# Properties predicted by machine learning (not simulated directly)

We ran ML-HSE06 + spin-orbit coupling on InAs0.125P0.875/AlAs (substrate: GaAs(001)) (remark: this method failed a lab check) and found that its conduction band step from the first layer to the second layer is 0.37 eV.

When crystalline Ag3Re on a-Al2O3, interfacial oxygen 2 nm⁻² is calculated with ML-r2SCAN (remark: a learned potential made the glass; this method failed a lab check), the gate electrode EWF is 4.84 eV.

We ran an ML model of a dielectric-dependent hybrid + spin-orbit coupling on SrZr0.25Hf0.75O3/NaNbO3 (substrate: PrScO3(001)) (remark: this method failed a lab check) and found that its valence band step from the second layer to the first layer is -0.63 eV.

We ran ML-r2SCAN on Ta6N5 (tantalum nitride) in C2/m and found that its incompressibility is 324 GPa.

When α-In2Se3 monolayer (tetrahedral In down) supported on NiSi2(111) is calculated with ML-r2SCAN+rVV10 with HSE06 band edges (remark: this method failed a lab check), the n-type barrier height is 0.51 eV.

When Ti4Ga2CN in P-3m1 is calculated with ML-r2SCAN, the formation energy from the elements is -1.08 eV atom⁻¹.

We ran ML-RPBE on the (201) surface of BaRhP in P213 and found that its ΔE_OH* (RPBE) is -1.22 eV.

When LaInO3(010) covered by TiAl(101) is calculated with ML-r2SCAN+rVV10 with HSE06 band edges, the n-type barrier height is 0.98 eV.

We ran ML-r2SCAN on a Fe3Si/AlAs(001) Schottky contact and found that its specific interfacial energy is 2.24 J/m^2.

We ran ML-r2SCAN on a (101)-oriented surface of YV2N (yttrium vanadium nitride) in C2221 and found that its surface energy σ is 1.80 J/m^2.

When orthorhombic NiGe(001)/rhombohedral RbSmS2(10-14) is calculated with ML-r2SCAN+rVV10 with HSE06 band edges (remark: this method failed a lab check; 4f levels left out), the n-type barrier height is 0.88 eV.

We ran ML-r2SCAN+rVV10 on brookite-type TiO2(110) covered by Sc(0001) (remark: this method failed a lab check) and found that its work of separation is 3.39 J/m^2.

When Ca3Mn3Nb2In12 intermetallic in P4/mmm is calculated with ML-r2SCAN, the formation energy from the elements is -0.26 eV atom⁻¹.

When Zr8As4S13O13 in C2/c is calculated with ML-HSE06, the predicted band gap Eg is 2.38 eV.

When Ra3Mo2O9 (radium molybdenum oxide) in R-3m is calculated with ML-r2SCAN+U and HSE06, the εs is 25.0.

We ran ML-r2SCAN on Mg17RhFe11 intermetallic in Pmma and found that its ωp is 2.94 eV.

When ordered Mg0.5Cd0.5Te in P3m1 is calculated with ML-r2SCAN+rVV10, the formation energy from the elements is -0.76 eV atom⁻¹.

We ran ML-r2SCAN+rVV10 with HSE06 band edges on α-cristobalite-type SiO2(001) covered by Pt(001) and found that its n-type barrier height is 4.06 eV.

We ran ML-r2SCAN+rVV10 on the (100) surface of GaP in F-43m (from the bulk band edges) and found that its ionisation energy is 5.09 eV.

When a (201)-oriented surface of Ba2FeS3 (barium iron sulfide) in Pnma (from the bulk band edges) is calculated with ML-r2SCAN+rVV10, the ionisation energy is 3.64 eV.

When magnesium wolframate in Pbcn is calculated with ML-r2SCAN, the predicted band gap Eg is 3.65 eV.

We ran ML-r2SCAN, quasi-harmonic to first order on phenacite (beryllium orthosilicate) and found that its r²SCAN orientation-averaged coefficient of linear thermal expansion at 300 K is 3.0 ×10⁻⁶ K⁻¹.

When SrI2 in Pnnm (temperature: 300) is calculated with ML-r2SCAN+rVV10, the mean κ_lat at 300 K with no phonon–isotope scattering (r2SCAN phonon BTE) is 0.83 W/mK.

When the (321) surface of Nb3Fe in Pm-3n is calculated with ML-PBEsol, the WF is 3.90 eV.